Machine-learning estimates, not calculations

Within ML-predicted HSE06, Ti on the Hf sublattice adjacent to a single Te atom replacing O in polar orthorhombic HfO2 is found to have a binding energy (positive if they attract) (Te_O(+4) + Ti_Hf(0) → Te_O–Ti_Hf(+4)) of 1.58 eV.